# Values estimated by a neural network (not calculations)

tetragonal Sr2AlSbO5 (space group P4/nmm) was studied in ML-r²SCAN, where its electron effective mass equals 0.60 electron masses. LaIn2S4 (space group Cmcm) was studied in ML-PBEsol + spin-orbit coupling, where its phonon-limited resistivity at 300 K equals 111 μΩ cm. Within ML-r²SCAN+U, tetragonal ErCr2CoH4O8 (space group P4mm) is found to have a bulk modulus of 137 GPa. Within ML-r²SCAN+U, monoclinic Li3Mn2HfO6 (space group C2/m) is found to have a hole mass of 3.8 m_e. Within ML-r²SCAN+rVV10 with HSE06 band edges, cesium germanium iodide (11-20) [R3m] with a Sr2Sn(100) [Pnma] overlayer is found to have a valence offset (film less substrate) of 0.70 eV. monoclinic CaY2Ag2O5 (space group P2_1/m) was studied in ML-r²SCAN0, where its formation energy equals -2.67 eV per atom. titanium nitride (100) [Fm-3m] with a copper gallium oxide (01-12) [R-3m] overlayer was studied in ML-r²SCAN+rVV10 (remark: this method failed a lab check), where its work of separation equals 1.63 J/m². Within ML-r²SCAN, a hexagonal ordered Hf0.5Ti1.5Ba(10-10) slab (space group P6_3/mmc) is found to have a work function of 2.35 eV. Within ML-r²SCAN, FeNi2Pd3 (space group P6/mmm) is found to have a plasma frequency of 5.72 eV. Within ML-HSE06, monoclinic CoInNbS3 (space group Cc) is found to have a predicted band gap of 0.69 eV. Within ML-r²SCAN with HSE06's shift, amorphous Hf0.42Al0.4Nb0.18O1.89 (remark: a learned potential made the glass; this method failed a lab check) is found to have a predicted Tauc gap of 4.42 eV. ML α-In2Se3 (octahedral indium down) in contact with titanium nitride (110) was studied in ML-r²SCAN+rVV10, where its unrelaxed work of separation equals 3.06 J/m².